Q: What does ML-r²SCAN give for monoclinic Al9Zr (space group C2/m, No. 12)?
A: The highest plasma frequency ωp in any direction is 5.73 eV.

Q: What does ML-r²SCAN give for orthorhombic Bi3Fe5Ni4O16 (space group Cmc21, No. 36)?
A: The energy advantage of parallel spin alignment over the best alternative arrangement is -245 meV per magnetic atom.